Approximate values: calculated results with some random noise added.

The short answer is that the approximate r²SCAN work of separation W_sep without relaxation for amorphous SiO2 with a Ca3Au metal gate (remark: a learned potential made the glass) is 2.77 J m⁻².
We consider 1L GaSe contacted by Td-MoTe2, for which the approximate r²SCAN+rVV10 ideal work of separation (unrelaxed) is 0.1 J m⁻².
The entry for vacancy-assisted diffusion of substitutional Zn on Al sites in Al records the approximate r²SCAN vacancy formation energy E_f as about 0.82 eV.
The change in n-type Schottky barrier height that approximate r²SCAN (VASP, relaxed, k points: 3) assigns to Al substituting for Si in plane 4 (site 3, 4 Si neighbors) at the a-Ti0.50Si0.50/Si interface, wide sample 3 is about 0.23 eV.
Going by approximate HSE06, the conduction band offset Ec(In0.5Al0.5As) − Ec(In0.5Ga0.5As) for the In0.5Al0.5As/In0.5Ga0.5As(001) interface should be 0.7 eV.
The approximate r²SCAN+rVV10 with HSE06 band edges result for the conduction band offset Ec(Ca4As2O) − Ec(AlN) of AlN(10-10) with a Ca4As2O(001) overlayer is -1.9 eV.
If you need the valence band offset Ev(HfSeS) − Ev(LaOCl) for LaOCl/HfSeS bilayer (remark: this method failed a lab check: barrier for holes), approximate r²SCAN+rVV10 with HSE06 band edges gives 2.07 eV.
The approximate HSE06 ΔE_seg (GaAs bulk → interface) for N in place of As or P at the interface of In0.5Ga0.5P on GaAs(001) (1.56×10¹⁴ per cm²) is about -0.2 eV.
The approximate r²SCAN+rVV10 result for the ideal work of separation of a LaCuO3(10-14)/La2Zr2O7(110) stack (remark: this method failed a lab check: work of separation) is about 0.74 J m⁻².
